Properties predicted by machine learning for materials that may not exist:

Crystal & Space group & Functional & Remark & Result \\
\hline
a-Zr$_{41}$N$_{42}$H$_{17}$ (2.401 g/cm3) & - & ML-r2SCAN+rVV10 & a learned potential made the glass & formation energy -1.61 eV/atom \\
SrZr3Pb2O9 & P-1 & ML-r2SCAN & - & electronic permittivity by r2SCAN 4.87 \\
monoclinic Sr$_3$Ca$_3$ZrGa$_6$Co$_2$Si$_7$ & #6 & ML-r2SCAN & - & formation energy -0.51 eV/atom \\
rhombohedral NiHf(BO$_3$)$_2$ & #148 & ML-r2SCAN+U, with HSE06's ε∞ & - & static dielectric constant 11.0 \\